Estimates for ideal, clean interfaces

hexagonal BN (0001)/tetragonal Zr₃GeO₈ (001) was studied in ML-estimated r²SCAN+rVV10, where its ideal work of separation equals 0.39 J/m².
Within ML-estimated r²SCAN+rVV10, tetragonal Zr₃Te (110)/cubic CoGa (110) is found to have an ideal work of separation of 3.85 J/m².
cubic LaH₂ (110)/cubic KCl (100) was studied in ML-estimated r²SCAN+rVV10 (remark: this method failed a lab check: work of separation), where its ideal work of separation equals 0.28 J/m².
Within ML-estimated r²SCAN+rVV10, Im-3m Cr(110) on Pn-3m Cu2O(110) (remark: this method failed a lab check: work of separation) is found to have an ideal work of separation of 3.21 J/m².
tetragonal Mo₅Ge₃ (100)/TiSi₂ (010) [Cmcm] was studied in ML-estimated r²SCAN+rVV10, where its ideal work of separation equals 3.24 J/m².
orthorhombic MoGe₂ (101)/cubic CdS (110) was studied in ML-estimated r²SCAN+rVV10 (remark: this method failed a lab check: work of separation), where its ideal work of separation equals 1.22 J/m².
cubic ScSb (100)/monoclinic BiSe₂ (100) was studied in ML-estimated r²SCAN+rVV10 (remark: this method failed a lab check: work of separation), where its ideal work of separation equals 0.9 J/m².
cubic LaZn (110)/PbFCl-type LaSF (001) was studied in ML-estimated r²SCAN+rVV10 (remark: this method failed a lab check: work of separation), where its ideal work of separation equals 1.11 J/m².
Within ML-estimated r²SCAN+rVV10, face-centered cubic Al (100)/trigonal BaMg₂Sb₂ (0001) (remark: this method failed a lab check: work of separation) is found to have an ideal work of separation of 0.83 J/m².
cubic La (111)/cubic C (110) was studied in ML-estimated r²SCAN+rVV10 (remark: this method failed a lab check: work of separation), where its ideal work of separation equals 3.89 J/m².
the Ni (111)–Mo-terminated Mo₃Si (110) interface was studied in ML-estimated r²SCAN+rVV10 (remark: this method has passed no lab check, and failed one on pairs that react), where its ideal work of separation equals 4.48 J/m².
Fd-3m C(100) on Fm-3m SrSe(100) was studied in ML-estimated r²SCAN+rVV10, where its ideal work of separation equals 0.94 J/m².